Please note that all values here are machine-learned estimates of the indicated method's results, not actual calculations or measurements. Some random noise has been added.

System: the AlZn3V complex in Ge (Fd-3m); functional: surrogate HSE06; cluster binding energy (isolated neutral vacancy and dopants minus the neutral cluster): 2.86 eV.
The surrogate r2SCAN+rVV10 data give the relaxed film-substrate work of separation for In(101) in contact with Hf-ended SrHfO3(101) (orthorhombic perovskite structure) across an interface containing Cl impurities at 6.0e14 cm⁻² (remark: this method failed a lab check: a work of adhesion's change between two substrates) as about 1.0 J/m².
Checked the surrogate r2SCAN+rVV10 relaxed work of adhesion for the Cu(001)/molybdenum disilicide-type MoSi2(001) interface after the addition of a sheet density of 7.8e14 Cl atoms per cm² (remark: this method has passed no lab check, and failed one on pairs that react) and got about 0.6 J/m2.
With surrogate r2SCAN, the energy of segregation (dopant at the optimal interface site minus dopant in the semiconductor) for an extra Fe atom between lattice sites at the interface of Si(001) with an overlayer of RhBi (remark: an idealized interface) is -2.0 eV.
Within the surrogate r2SCAN approximation, the segregation energy per dopant atom for a single H interstitial at the interface of WSi2 on Si(001) (remark: an idealized interface) takes the value -1.6 eV.
The short answer is that the surrogate r2SCAN+rVV10 relaxed work of separation (cost per unit area of detaching the film, with the impurity on the more favourable face) for Pb(001) on Al-ended 211 MAX-type Ti2AlN(0001) with F at 9.5 atoms per nm² trapped beneath the film (remark: this method has passed no lab check, and failed one on pairs that react) is about 0.78 J/m2.
With exchange and correlation described by surrogate HSE06, the defect binding energy (pair and separate parts all uncharged, positive means bound) for the vanadium-on-Si substitution next to Zr on the Ge sublattice in SiGe, ordered as zinc blende (the real alloy is random) is 2.6 eV.
For one B atom in place of a host Si atom placed at the NbGe2 (CrSi2 type)-on-Si(110) interface (remark: an idealized interface), surrogate r2SCAN gives the interfacial segregation energy (energy at the preferred interface site, taking the semiconductor interior as zero) as -0.89 eV.
In the surrogate HSE06 description of the Bi-on-S substitution directly beside the Au-on-Mo substitution in bulk 2H-MoS2, the binding energy (drop in energy from two distant neutral defects to one neutral pair) is 1.1 eV.
In the surrogate r2SCAN description of the W_i defect at the boundary between Si(001) and a film of Rh2Ge (remark: an idealized interface), the energy of segregation (dopant at the optimal interface site minus dopant in the semiconductor) is -2.6 eV.
